Surrogate-model predictions

Task: estimate the surrogate HSE06 result for the beryllium-lithium pair (Be(Si)–Liᵢ) in α-quartz SiO₂ (remark: shallow levels aren't counted).
Answer: (-1/0) acceptor level above the valence band 1.76 eV

Q: What does ML-HSE06 give for the silver-chromium pair (Ag(Hf)–Crᵢ) in orthorhombic HfO₂ (space group Pca2₁) (remark: shallow levels aren't counted)?
A: The (-3/-2) triple acceptor level above the valence band is 4.54 eV.

Task: estimate the ML-HSE06 result for the boron-chlorine pair (B(Al)–Cl(N)) in wurtzite AlN (space group P6₃mc) (remark: shallow levels aren't counted).
Answer: (-1/0) acceptor level above the valence band 5.58 eV

Task: estimate the estimated HSE06 result for the iodine-rhenium pair (I(O)–Re(Zr)) in m-ZrO₂ (remark: shallow levels aren't counted).
Answer: (+1/+2) double donor level above the valence band 3.27 eV

Task: estimate the estimated HSE06 result for the arsenic-manganese pair (As(C)–Mnᵢ) in diamond (C) (remark: shallow levels aren't counted).
Answer: (+1/+2) double donor level above the valence band 2.5 eV

Q: What does ML-predicted HSE06 give for a defect pair of carbon replacing gallium and a vanadium interstitial defect in hexagonal GaN (remark: shallow levels aren't counted)?
A: The (+1/+2) double donor level above the valence band is 2.47 eV.

Task: estimate the estimated HSE06 result for Lu on Ca's site next to W on Ca's site in CaF2 (space group Fm-3m) (remark: shallow levels aren't counted).
Answer: (-2/-1) double acceptor level above the valence band 8.76 eV

Q: What does ML-estimated HSE06 give for interstitial Cu next to interstitial N in 4H-SiC (space group P63mc) (remark: shallow levels aren't counted)?
A: The (+1/+2) double donor level above the valence band is 0.35 eV.

Task: estimate the ML-HSE06 result for La on Ge's site next to interstitial Co in α-quartz GeO2 (space group P3121) (remark: shallow levels aren't counted).
Answer: (0/+1) donor level above the valence band 3.12 eV

Task: estimate the ML-estimated HSE06 result for the sodium-strontium pair (Na(Zr)–Sr(Hf)) in monoclinic HfZrO₄ (space group Pc) (chemically ordered alloy) (remark: shallow levels aren't counted).
Answer: (-5/-3) transition level above the valence band 2.14 eV

Q: What does ML-HSE06 give for Al on Ge's site next to F on Ge's site in diamond-cubic Ge (space group Fd-3m) (remark: shallow levels aren't counted)?
A: The (-1/0) acceptor level above the valence band is 0.69 eV.

Task: estimate the ML-HSE06 result for the chlorine-germanium pair (Cl(Si)–Ge(Si)) in Si-I (remark: shallow levels aren't counted).
Answer: (+2/+3) triple donor level above the valence band 0.2 eV

Task: estimate the ML-HSE06 result for W on Si's site next to interstitial N in Si2N2O (space group Cmc21) (remark: shallow levels aren't counted).
Answer: (0/+1) donor level above the valence band 2.79 eV

Task: estimate the ML-estimated HSE06 result for the beryllium-strontium pair (Be(Al)–Sr(Al)) in theta-Al₂O₃ (remark: shallow levels aren't counted).
Answer: (+1/+2) double donor level above the valence band 0.19 eV

Q: What does ML-HSE06 give for Al on Ga's site next to Mo on Ga's site in beta-Ga2O3 (space group C2/m) (remark: shallow levels aren't counted)?
A: The (+2/+3) triple donor level above the valence band is 1.32 eV.

Q: What does estimated HSE06 give for the fluorine-silicon pair (F(P)–Si(In)) in zinc-blende InP (space group F-43m) (remark: shallow levels aren't counted)?
A: The (+1/+3) transition level above the valence band is 0.56 eV.